Neural-network predictions for materials that may not exist (not simulated directly)

Task: estimate the ML-DFT-r2SCAN result for ScTi<sub>3</sub>Mn<sub>3</sub>B<sub>24</sub>Os<sub>9</sub> (P4/nmm).
Answer: estimated band gap 0.00 eV